According to ML-DFT-r2SCAN, PtSn on β-Ga2O3(001) has an interfacial energy γ of 1.51 J m-2.